Calculated results with some random noise added

crystal & case & method & pairing energy (energy cost of separating the pair) for (C_O–La_Hf)′′′ formed from C_O′′ + La_Hf′ [eV] \\
\hline
ferroelectric orthorhombic HfO₂ & complex formed by a La substitutional on Hf and a C substitutional on O (La_Hf–C_O) & approximate hybrid DFT (HSE06) & -0.86 \\